We used a machine-learned model to estimate what the named method would give for every value below; these are not calculations or measurements. Some random noise has been added.

Next is a vacancy whose nearest neighbours include two Te and one Be in Si (Fd-3m) (remark: all defects neutral), where ML-estimated HSE06 puts the overall binding energy at about 7.53 eV.
Method: ML-estimated HSE06; property: stepwise interstitial binding energy; structure: one C atom in an interstitial position added to the vacancy-centred Mg3V cluster in silicon (remark: all defects neutral); value: 2.7 eV.
The predicted neutral-interstitial binding energy for the complex formed when a single Nb interstitial joins the vacancy-dopant cluster ZnV in Si (Fd-3m), using ML-estimated HSE06, is 2.8 eV.
At the ML-estimated HSE06 level, the total binding energy for the vacancy-dopant cluster AlSeV in Si (remark: all defects neutral) is 4.1 eV.
